Estimates, from a fitted model

# ML-estimated formation enthalpy per atom [eV per atom]; ML-estimated T_m [kelvins]; ML-estimated bulk modulus [GPa]
Sb2Si5 is 0.05 1000 64
In0.973Te0.42S0.58 is -0.53 1000 37.9
SrZn is -0.19 890 25.7
GaClO is -1.9 1000 31.6
Ce5Mg24 is -0.09 990 39.7
Lu3Ga2Si3F27 is -3.6 850 55
Cs2LiGdCl6 is -2.5 990 22.8
AlSi4 is 0.03 1100 89